Surrogate-model predictions

Rb2Se(110) (Fm-3m)/SrZrO3(110) (Pm-3m) / ML-r²SCAN+rVV10 / work of separation: 0.83 J/m²
Ti8Se3(20-1) (C2/m)/Fe3Al2Si3(001) (P-1) / ML-r²SCAN+rVV10 (remark: this method failed a lab check: work of separation) / work of separation: 3.93 J/m²
ZrIr3(100) (Pm-3m)/ZnAs(010) (Pbca) / ML-r²SCAN+rVV10 (remark: this method failed a lab check: work of separation) / work of separation: 2.8 J/m²
ScGe(111) (Cmcm)/P(010) (Cmce) / ML-r²SCAN+rVV10 (remark: this method failed a lab check: work of separation) / work of separation: 0.93 J/m²